Surrogate-model predictions

formula  space group  system  method  remark  result
wurtzite AlN  P63mc  Se on N's site next to interstitial Na  surrogate HSE06 hybrid DFT  shallow levels aren't counted  transition level above valence band (+1/0) 4.66 eV
θ-aluminum oxide  #12  Ni interstitial next to a N-for-O substitution  ML-predicted HSE06 hybrid DFT  shallow levels aren't counted  transition level above valence band (+3/+2) 0.2 eV
3C-silicon carbide  #216  O interstitial next to a Ga-for-C substitution  estimated HSE06 hybrid DFT  -  binding energy (positive if they attract) (between neutral defects) 0.67 eV
diamond cubic silicon  #227  Zn substitutional next to a Fe substitutional  ML-estimated HSE06 hybrid DFT  shallow levels aren't counted  transition level above valence band (0/-1) 0.63 eV
2H-tungsten disulfide  -  Li interstitial next to a F-for-S substitution  estimated HSE06 hybrid DFT  shallow levels aren't counted  transition level above valence band (+2/+1) 0.21 eV
wurtzite gallium nitride  -  Cl-for-N substitution next to a B-for-Ga substitution  ML-predicted HSE06 hybrid DFT  -  binding energy (positive if they attract) (between neutral defects) 1.26 eV
β-gallium(III) oxide  #12  Li interstitial next to a Mo-for-Ga substitution  ML-predicted HSE06 hybrid DFT  -  binding energy (positive if they attract) (between neutral defects) 0.08 eV
ZnS  F-43m  Sb migration by the interstitial mechanism, zinc-blende, charge +3  ML-predicted r2SCAN meta-GGA  -  migration barrier 1.27 eV
zircon-type ZrSiO₄  -  Zn-for-Zr substitution next to a Se-for-O substitution  ML-estimated HSE06 hybrid DFT  shallow levels aren't counted  transition level below conduction band (+2/+1) 5.38 eV
gallium antimonide  #216  diffusion of interstitial C, zinc-blende, doubly positive  estimated HSE06 hybrid DFT  -  migration barrier 0.87 eV
monoclinic hafnia  -  W-for-Hf substitution next to a Ti-for-Hf substitution  estimated HSE06 hybrid DFT  -  binding energy (positive if they attract) (between neutral defects) 0.12 eV
diamond-cubic germanium  -  P substitutional next to a N substitutional  surrogate HSE06 hybrid DFT  -  binding energy (positive if they attract) (N_Ge(-1) + P_Ge(+1) → N_Ge–P_Ge(0)) 1.1 eV
monoclinic zirconium dioxide  -  Ta-for-Zr substitution next to an As-for-O substitution  ML-estimated HSE06 hybrid DFT  shallow levels aren't counted  transition level above valence band (+8/+6) 0.74 eV
ZB indium phosphide  -  Se-for-P substitution next to an As-for-In substitution  ML-estimated HSE06 hybrid DFT  -  binding energy (positive if they attract) (Fermi level at the valence band's top) -0.93 eV
antiferrodistortive STO  -  Li-for-Sr substitution next to a Ca-for-Sr substitution  ML-HSE06 hybrid DFT  -  binding energy (positive if they attract) (Fermi level at the host's own trapped hole's level) 0.02 eV
zinc-blende GaP  F-43m  Mg on Ga's site next to a vacancy of P  ML-predicted HSE06 hybrid DFT  -  binding energy (positive if they attract) (Mg_Ga(-1) + v_P(0) → Mg_Ga–v_P(-1)) 0.8 eV
α-quartz silica  -  Zn-for-Si substitution next to a S-for-O substitution  ML-predicted HSE06 hybrid DFT  -  binding energy (positive if they attract) (S_O(+2) + Zn_Si(+1) → S_O–Zn_Si(+3)) 6.44 eV
molybdenite (molybdenum disulphide)  #194  Sr-for-Mo substitution next to a Na-for-Mo substitution  ML-predicted HSE06 hybrid DFT  shallow levels aren't counted  transition level below conduction band (0/-1) 1.22 eV
IGZO  #10  Sr-for-In substitution next to a Sc-for-In substitution, compositionally ordered alloy  ML-estimated HSE06 hybrid DFT  shallow levels aren't counted  transition level below conduction band (+1/0) 2.76 eV
copper(I) oxide  #224  diffusion of interstitial P, cuprite, net charge +5  estimated r2SCAN meta-GGA  -  migration barrier 1.53 eV
zincblende SiGe  #216  Ni interstitial next to a H-for-Ge substitution, compositionally ordered alloy  ML-predicted HSE06 hybrid DFT  -  binding energy (positive if they attract) (H_Ge(-1) + Ni_i(+1) → H_Ge–Ni_i(0)) 1.18 eV
c-boron nitride  -  Hf-for-B substitution next to a C-for-B substitution  estimated HSE06 hybrid DFT  -  binding energy (positive if they attract) (between neutral defects) 2.3 eV
YOF  R-3m  Cr migration by the interstitial mechanism, rhombohedral, charge +3  surrogate HSE06 hybrid DFT  -  migration barrier 1.98 eV
A-type lanthana  -  Be interstitial next to a Zr-for-La substitution  surrogate HSE06 hybrid DFT  shallow levels aren't counted  transition level above valence band (+1/0) 4.8 eV